Estimates, from a fitted model

At ambient conditions the ML-estimated unit-cell parameter c of CeSiS (space group P-3m1) is 10.39 Å.
-- ML-estimated formation enthalpy per atom of Li2Mg is -0.03 eV/atom
Here we consider Mn3Sb2, which has an ML-estimated thermal conductivity κ of 4.2 W/(m K).
Students should remember that Mg0.87Zn0.13O has an ML-estimated band gap of 6.59 electronvolts.
Among its properties, Mg0.96Zn0.04O has an ML-estimated energy gap of 7.4 eV.
The ML-estimated ionization energy of InPbCl5 is 8.26 eV (room temperature).
# ML-estimated ε_0 of NaVZn4Te3O16: 15
YbRh1.87Fe0.13Si2 (space group I4/mmm) displays an ML-estimated a lattice parameter of 5.082 ångströms.
For the model, Al2.01SiH0.43O2.6F3.4 gets an ML-estimated linear thermal expansion coefficient of 13.1 10⁻⁶/K.
Right, the ML-estimated melting point of MnRh2 is 1872 K.
props['Ibam Tl2Cu2Sn0.85Ge0.15S4']['ML-estimated bandgap'] = '2.14 eV'
Students should remember that CeGe6N9 has an ML-estimated band gap of 2.68 electron volts.